SrSn2(BO3)2 (P-1, #2)
functional: ML-r2SCAN+U+rVV10
predicted gap slope with log volume: 4.62 eV

potassium beryllium fluoroborate (KBe2(BO3)F2) (R32, #155), (01-12) surface plane, from the bulk band edges
functional: ML-HSE06
electron affinity: 0.25 eV

BaZr6Sb6 (Immm, #71)
functional: ML-r2SCAN
width of hyperbolic range: 0.000 eV

Ca3IrO6 (R-3, #148), at 300 K
functional: ML-r2SCAN
frequency below which heat is carried (90%): 129 cm-1

CaHf4Mg8Sc3 (Pnma, #62)
functional: ML-r2SCAN
interband ε2 (2 eV): 19.6

cesium hexafluorostannate(IV) (Cs2SnF6) (P42/mnm, #136)
functional: ML-r2SCAN
electron polaron binding: 175 meV

RuRhSn5 (P4/mmm)
functional: ML-r2SCAN
transverse sound speed: 2.18 km/s

Co2NiPt (I-4m2)
functional: ML-r2SCAN
interband ε2 (1.25 eV): 35.7